Machine-learning estimates, not calculations

| crystal | functional | remark | work of separation W_sep [J m⁻²] |
|---|---|---|---|
| cubic FeSi (110) on top of monoclinic HgCdO₂ (010) | ML-predicted r2SCAN+rVV10 | - | 2.7 |
| delafossite PtCoO₂ (0001) on top of hexagonal MoTe₂ (0001) | ML-predicted r2SCAN+rVV10 | this method failed a lab check: work of separation | 2.25 |
| Pnma NiGe(101) on Pm-3m LaMg(110) | ML-predicted r2SCAN+rVV10 | - | 2.71 |
| cubic Li₃Sb (100) on top of monoclinic LaNbO₄ (110) | ML-predicted r2SCAN+rVV10 | - | 1.71 |
| tetragonal Ta₃B₂ (110) on top of cubic Pd₁₆S₇ (110) | ML-predicted r2SCAN+rVV10 | - | 4.27 |
| Fm-3m BaO(100) on P42/mnm MgH2(110) | ML-predicted r2SCAN+rVV10 | - | 0.64 |
| tetragonal TiAl (110) on top of fcc Au (111) | ML-predicted r2SCAN+rVV10 | - | 3.16 |
| Pb(001) on BaWO4(101) (scheelite structure) | ML-predicted r2SCAN+rVV10 | this method failed a lab check: a work of adhesion's change between two substrates | 0.33 |